Properties predicted by machine learning (not first-principles results):

## Ba3Hf2O7 (I4/mmm)
ML-r²SCAN results
mean lattice thermal conductivity with one isotope of each element at 300 K by the Boltzmann equation in r2SCAN: 4.4 W/(m K)